crystal  space group  system  theory  remark  result
melt-quenched amorphous In$_{0.59}$Ge$_{0.25}$Sn$_{0.1}$W$_{0.06}$O$_{x}$  -  -  ML-r2SCAN with HSE06's shift  a learned potential made the glass; this method failed a lab check  predicted Tauc-plot optical bandgap 2.89 eV
(100) tetragonal CaGa$_{2}$I$_{6}$ surface  P4$_{2}$/m, #84  -  ML-r2SCAN+rVV10  -  surface energy 0.16 J m-2
(10$\bar{1}$) monoclinic Ag$_{4}$As$_{8}$Cu$_{3}$Na$_{12}$NiTl$_{4}$ surface  Pm, #6  -  ML-RPBE  -  DFT-RPBE adsorption energy E$_{ads}$ of H -0.08 eV
melt-quenched amorphous Sb–Te–Se (13 at.% Sb, 29 at.% Te and 58 at.% Se)  -  -  ML-r2SCAN+rVV10  a learned potential made the glass  density (d) 5.11 g/cm3
I4/mmm TiAl3(001) on Fdd2 Ba3P4(110)  -  -  ML-r2SCAN+rVV10  this method failed a lab check  separation work 1.64 J m-2
melt-quenched amorphous Fe–Si–N–H (14 at.% Fe, 36 at.% Si, 24 at.% N and 26 at.% H, 2.212 g/cc)  -  -  ML-r2SCAN+rVV10  a learned potential made the glass  Young's modulus 115 GPa
amorphous SiO2/HfO2 with an oxide layer of 75% Pb and 25% U  -  -  ML-DFT-r2SCAN  a learned potential made the glass; this method failed a lab check; the HfO2 is largely crystalline  V$_{th}$ shift -0.632 V
(111) cubic GaInNi surface  F$\bar{4}$3m, #216  -  an ML model of the study of adsorption in HSE06+D4 (starting from r2SCAN's structures)  -  H* adsorption energy ΔE$_{ads}$ (hybrid DFT, HSE06+D4) -0.38 eV
(102) tetragonal CoMgSc$_{2}$ surface  P4/mmm, #123  -  ML-DFT-r2SCAN  -  E$_{vac}$ − E$_{F}$ 3.65 eV
PdTe$_{2}$/monolayer SnSe contact  -  -  ML-r2SCAN+rVV10  -  unrelaxed separation energy per unit area 0.43 J m-2
metallic rhodium (Rh)  -  dilute-limit Sn incorporation  ML-DFT-r2SCAN  -  E$_{sol}$ relative to the pure solute element -0.70 eV
LaAlO$_{3}$ (110) (Pm$\bar{3}$m)/ZnGeN$_{2}$ (010) (Pna2$_{1}$)  -  -  ML-r2SCAN+rVV10 with HSE06 band edges  -  valence band offset (LaAlO$_{3}$ relative to ZnGeN$_{2}$) -1.58 eV
(11$\bar{2}$0) rhombohedral MnN$_{2}$O$_{4}$ surface  R$\bar{3}$, #148  -  ML-RPBE  -  ΔE$_{ads}$(CO) at the RPBE level -0.12 eV
(221) tetragonal Mo$_{2}$O$_{7}$Sr surface  P4/mbm, #127  -  ML-DFT-r2SCAN  -  IP 7.72 eV
monoclinic BeCaGeN$_{2}$O  P2$_{1}$, #4  -  ML-DFT-r2SCAN  -  heat of formation -1.50 eV per atom
melt-quenched amorphous Ta$_{0.72}$Si$_{0.16}$Ba$_{0.12}$O$_{x}$  -  -  ML-r2SCAN with HSE06's shift  a learned potential made the glass; this method failed a lab check  predicted Tauc-plot optical bandgap 4.80 eV